Surrogate-model predictions

Formula	Space group	System	Functional	Pair binding energy for Al_In^0 + S_As^+1 -> (Al_In-S_As)^+1 (isolated defects minus complex) [eV]
CuAu-I ordered InGaAs2	P-4m2	Al on In's site next to S on As's site, an ordered alloy	surrogate HSE06	-0.09